Estimates for ideal, clean interfaces

cubic LuMg (100) on a rhombohedral Ga2O3 (10-11) substrate by ML-estimated r2SCAN+rVV10 (remark: this method failed a lab check: work of separation) -> work of separation 3.7 J/m²
cubic YIr2 (100) on an orthorhombic antiperovskite Ba3GeO (010) substrate by ML-estimated r2SCAN+rVV10 (remark: this method failed a lab check: work of separation) -> work of separation 1.6 J/m²
monoclinic NbTe2 (20-1) on a cubic InP (110) substrate by ML-estimated r2SCAN+rVV10 (remark: this method failed a lab check: work of separation) -> work of separation 0.3 J/m²
Ca (111)/corundum-type Al2O3 (11−20) by ML-estimated r2SCAN+rVV10 (remark: this method failed a lab check: a work of adhesion's change between two substrates) -> work of separation 1.4 J/m²
tetragonal W5Si3 (110) on a cubic SrTe (100) substrate by ML-estimated r2SCAN+rVV10 (remark: this method failed a lab check: work of separation) -> work of separation 1.1 J/m²
hexagonal ScB2 (0001) on a cubic ScPd3 (111) substrate by ML-estimated r2SCAN+rVV10 -> work of separation 4.5 J/m²
bcc Nb (100) on an orthorhombic In4Se3 (010) substrate by ML-estimated r2SCAN+rVV10 (remark: this method failed a lab check: work of separation) -> work of separation 2 J/m²
P63/mmc Os(0001) on P2/c InTaO4(010) by ML-estimated r2SCAN+rVV10 (remark: this method failed a lab check: work of separation) -> work of separation 1.8 J/m²
cubic LaPt2 (110) on an orthorhombic AlGaN2 (100) [wurtzite (11-20)] substrate by ML-estimated r2SCAN+rVV10 (remark: this method failed a lab check: work of separation) -> work of separation 2.1 J/m²
I4/m Nb5Te4(110) on Im-3m Cr(100) by ML-estimated r2SCAN+rVV10 -> work of separation 1.7 J/m²
R-3m Sr2NBr(0001) on F-43m GaP(111)B by ML-estimated r2SCAN+rVV10 -> work of separation 0.3 J/m²
cubic CuI (110) on an orthorhombic FeSe2 (010) substrate by ML-estimated r2SCAN+rVV10 -> work of separation 0.4 J/m²
monoclinic Pt3Si (110) on a tetragonal MnIr (101) substrate by ML-estimated r2SCAN+rVV10 -> work of separation 4.2 J/m²
cubic MgTe2 (100) on an orthorhombic Pb3O4 (100) substrate by ML-estimated r2SCAN+rVV10 -> work of separation 0.7 J/m²
Pm-3m ErMg(100) on I-4 ZnAl2Se4(001) by ML-estimated r2SCAN+rVV10 (remark: this method failed a lab check: work of separation) -> work of separation 2.5 J/m²
cubic SrTiO3 (100) on a monoclinic HfSe3 (001) substrate by ML-estimated r2SCAN+rVV10 -> work of separation 0.5 J/m²
Pb (111)/MgSiN2 (100) by ML-estimated r2SCAN+rVV10 (remark: this method failed its lab check) -> work of separation 1 J/m²
kagome CoSn (0001) on a C15 NdMg2 (100) substrate by ML-estimated r2SCAN+rVV10 -> work of separation 2.9 J/m²
Pmmn Cu3Al(100) on F-43m BN(111)B by ML-estimated r2SCAN+rVV10 (remark: this method failed a lab check: work of separation) -> work of separation 2 J/m²
Pb (001)/Mo2N (100) by ML-estimated r2SCAN+rVV10 (remark: this method has passed no lab check, and failed one on pairs that react) -> work of separation 1.7 J/m²
rhombohedral KYS2 (0001) on a trigonal HfS2 (0001) substrate by ML-estimated r2SCAN+rVV10 -> work of separation 0.3 J/m²
CsCl-type TmTl (111) on a bcc W (100) substrate by ML-estimated r2SCAN+rVV10 -> work of separation 3.2 J/m²
tetragonal NbPd3 (101) on an orthorhombic V3B4 (001) substrate by ML-estimated r2SCAN+rVV10 -> work of separation 4.7 J/m²
Fm-3m Rh2P(110) on Fm-3m ZrN(100) by ML-estimated r2SCAN+rVV10 -> work of separation 2.5 J/m²